Estimated by a model fitted to DFT

Q: What does surrogate r2SCAN+rVV10 give for orthorhombic CaAg(001)/trigonal HfTe₂(0001)?
A: The ideal work of separation (W_sep) is 1.04 J m-2.